These notes report only estimates from a machine-learned model of what the named methods would give, not calculations or measurements. Some random noise has been added.

For a system consisting of monolayer WSe2 containing one Sc atom adsorbed on the sheet and an added Li atom on top of the layer as nearest neighbours, the ML-predicted HSE06 defect binding energy (pair and separate parts all uncharged, positive means bound) is 1.3 eV.
Within ML-predicted HSE06, the attachment energy (one extra neutral interstitial joining a neutral cluster, positive if bound) for silicon containing an interstitial Co atom attached to a dopant-vacancy complex of composition GeV comes to 4.2 eV.
Using ML-predicted HSE06, we find that the neutral binding energy (referenced to the two isolated neutral defects, positive if pairing is favoured) for Ga at a site normally held by Ge next to Pd substituting for Si in SiGe, ordered as zinc blende (the real alloy is random) is 0.4 eV.
The short answer is that the ML-predicted r2SCAN segregation energy (dopant energy at the best interface site minus that inside the semiconductor) for a single Ag interstitial at the junction of Ir2Si and Si(110) (remark: an idealized interface) is about -1.9 eV.
For the pairing energy (isolated neutral defects minus neutral pair, positive if bound) of a single Mn atom replacing Sc next to the Sc monovacancy in Sc2O3, ML-predicted HSE06 yields about 1.44 eV.
The ML-predicted HSE06 neutral-pair binding energy (positive when the pair is more stable than its separate neutral parts) for an extra Pd atom between lattice sites and S at a site normally held by O on neighbouring sites in Sc2O3 is 1.01 eV.
Based on ML-predicted HSE06, the defect binding energy (pair and separate parts all uncharged, positive means bound) for a defect pair in rock-salt MgO with Se substituting for O next to substitutional C on the O site is estimated at 0.46 eV.
Going by ML-predicted HSE06, the association energy (energy released on pairing, with all species neutral) for one Au atom in place of a host Ga atom with Mg occupying one Ga site as its nearest neighbour in GaP should be 0.3 eV.
The ML-predicted HSE06 prediction for the complex binding energy (sum of the two neutral formation energies minus that of the neutral pair) of a single S interstitial taken up by a vacant Al site in zinc-blende AlAs is 3.1 eV.
Density functional theory with ML-predicted HSE06 puts the pair binding energy for the nearest-neighbour configuration of one vanadium atom in place of a host Ge atom and the Au_Ge substitutional defect in Ge (Fd-3m) (remark: all defects neutral) at 1.1 eV.
For the relaxed separation work of Sn(100) on C49-type TiSi2(001) with 6.3 C atoms per square nanometre trapped beneath the film (remark: this method has passed no lab check, and failed one on pairs that react), ML-predicted r2SCAN+rVV10 yields about 0.88 J/m².
System: the Ni(111)/tetragonal zirconia-type ZrO2(101) junction incorporating a sheet density of 6.6e14 S atoms per cm² (remark: not checked against measurements); functional: ML-predicted r2SCAN; interfacial work of separation (both surfaces relaxed, impurity retained by the one that binds it more strongly): about 0.1 J/m2.
ML-predicted r2SCAN predicts the relaxed film-substrate work of separation for the Au(111)/Si-ended La2SiO5(010) (X1 oxyorthosilicate structure) interface after the addition of Cr at a coverage of 1/3 ML (remark: not checked against measurements) to be 1.0 J/m2.
Within ML-predicted r2SCAN, the solute segregation energy (energy with the dopant at its preferred interface site less that with it in the semiconductor) for a single Ga atom replacing Ge at the ZrPt3 (relaxed from COD 1522858)/Ge(110) interface (remark: an idealized interface) comes to -0.7 eV.
For a system consisting of the N_i defect placed at the RhSn2-on-Si(111) interface (remark: an idealized interface), the ML-predicted r2SCAN segregation energy per dopant atom is -1.84 eV.
The table lists the ML-predicted r2SCAN best-site segregation energy (interface minus semiconductor interior) for the H_i defect where amorphous Sc0.6La0.4O1.5 meets Si(001) (remark: an idealized interface; a learned potential made the glass) as about -1.5 eV.
The segregation energy obtained with ML-predicted r2SCAN for a single F interstitial at the Si(001) face beneath a layer of Ca (fcc) (remark: an idealized interface) is -4.4 eV.
